Learned estimates of DFT results (not first-principles results).

K2NiAs2 in Cmcm was studied in ML-r²SCAN+rVV10, where its vibrational free energy (1000 K) equals -459 meV/atom.

Cr2PtS4 in C2/m was studied in ML-r²SCAN, where its vibrational free energy (1000 K) equals -305 meV/atom.

SrCuGe2O6 in P2_1/c was studied in ML-r²SCAN, where its vibrational free energy (1000 K) equals -221 meV/atom.

Within ML-r²SCAN, CuPdCr4S8 in F-43m is found to have a vibrational free energy (1000 K) of -305 meV/atom.

Within ML-r²SCAN, TiFe4Ge3 in P4/mmm is found to have a vibrational free energy (1000 K) of -330 meV/atom.

Be2SSe in I-42d was studied in ML-r²SCAN, where its vibrational free energy (1000 K) equals -201 meV/atom.

Within ML-r²SCAN+U, Y2Mo2O7 in C2/m is found to have a vibrational free energy (1000 K) of -224 meV/atom.

Within ML-r²SCAN, Th2CSe in R-3m is found to have a vibrational free energy (1000 K) of -404 meV/atom.

Ca5Mn11Al4O27 in Cmcm was studied in ML-r²SCAN+U, where its vibrational free energy (1000 K) equals -193 meV/atom.

Within ML-r²SCAN, Ga24TiSi5O48 in P2/m is found to have a vibrational free energy (1000 K) of -168 meV/atom.

Within ML-r²SCAN, TbLa2O4Br in P4/mmm is found to have a vibrational free energy (1000 K) of -325 meV/atom.

Mg4SiGe in R-3m was studied in ML-r²SCAN, where its vibrational free energy (1000 K) equals -321 meV/atom.

Ag2AlBO4 in Pmmn was studied in ML-r²SCAN+U, where its vibrational free energy (1000 K) equals -203 meV/atom.

Sr2ZnSi2O7 in P-421m was studied in ML-r²SCAN, where its vibrational free energy (1000 K) equals -205 meV/atom.

Sr2BiGaSe5 in Cmc2_1 was studied in ML-r²SCAN+rVV10, where its vibrational free energy (1000 K) equals -477 meV/atom.

Mg5Pt10Ge16 in F-43m was studied in ML-r²SCAN, where its vibrational free energy (1000 K) equals -414 meV/atom.

Within ML-r²SCAN, Sr2PdF6 in Cmce is found to have a vibrational free energy (1000 K) of -321 meV/atom.

Within ML-r²SCAN, TlNb6Se8 in P-3 is found to have a vibrational free energy (1000 K) of -398 meV/atom.

Within ML-r²SCAN, Zn2Si2AsP3 in C2 is found to have a vibrational free energy (1000 K) of -285 meV/atom.

YBi(VO4)2 in I-4m2 was studied in ML-r²SCAN, where its vibrational free energy (1000 K) equals -232 meV/atom.

Within ML-r²SCAN+rVV10, HgZnGe2Sb4 in I-4 is found to have a vibrational free energy (1000 K) of -481 meV/atom.

Na2Li2CdGa2I12 in P2_12_12_1 was studied in ML-r²SCAN+rVV10, where its vibrational free energy (1000 K) equals -561 meV/atom.

Within ML-r²SCAN+rVV10, Cd30TiSe32 in P-43m is found to have a vibrational free energy (1000 K) of -497 meV/atom.

SrMgGa4O8 in P-3 was studied in ML-r²SCAN, where its vibrational free energy (1000 K) equals -228 meV/atom.